Compound & Symmetry & Method & Mean lattice thermal conductivity with one isotope of each element at 300 K by the Boltzmann equation in r2SCAN [W/(m K)] \\
\hline
orthorhombic Zn$_{16}$FePb$_{15}$S$_{32}$ & Pbca & ML-r2SCAN+rVV10 & 0.90 \\